Machine-learning estimates, not calculations

monoclinic HfO2 (P21/c), complex of an interstitial Cr atom and a single O vacancy at nearest-neighbour separation | ML-estimated HSE06 | fixed-charge binding energy for v_O(+2) + Cr_i(+2) → v_O–Cr_i(+4) -0.31 eV